Compound	Symmetry	Functional	Result
Fe(100) contact to 1L-MoTe2	-	ML-r2SCAN+rVV10	ideal work of separation (unrelaxed) 1.21 J/m^2
rhombohedral AuMg4La2Ba (11-1) surface	R-3m, No. 166	ML-RPBE	ΔE_ads(OOH) at the RPBE level 1.61 eV